A fitted model's guesses for known or invented materials (not calculations).

With ML-DFT (r2SCAN), we obtain for Pa6O13 (space group C2/m) an elastic anisotropy index Aᵁ of 0.32.
With ML-DFT (r2SCAN), we obtain for HgSiSbP (space group Cc) a highest electromechanical coupling constant K² (thickness mode) of 0.38 %.
With ML-DFT (r2SCAN), we obtain for BaHg2Bi (space group Fm-3m) a C_abs/V of a small sphere in water (400–700 nm) of 19.1 μm²/μm³.
Calculations on a Cd-site vacancy (VCd) in ordered CdTe0.5S0.5 (space group I-42d) (at the chemical potential limit most favorable to the defect) with ML-r2SCAN+rVV10 with HSE06 band edges (remark: further charges may be stable) yield an E_f(q = -1, EF = E_VBM) of 2.57 eV.
With ML-r2SCAN+rVV10, we obtain for NdY3Al3B9O24 (space group P-1) (remark: 4f moments left out) a magnetization M of 0.000 μB per atom.
Calculations on ordered W0.5Mo0.5Pt (space group I4/mmm) with ML-DFT (r2SCAN) yield an imaginary dielectric function ε2(633 nm) of 32.3.
With ML-r2SCAN+rVV10, we obtain for TbAs(100) [Fm-3m] on top of HgCdTe2(001) [P-4m2] [zincblende (100)] a dipole-induced potential shift at the interface of -0.50 eV.
Calculations on Tc2Ti3Au (space group P63/mmc) with ML-DFT (r2SCAN) yield an absorptive part ε2 of the interband dielectric function averaged from 800 to 2500 nm of 43.7.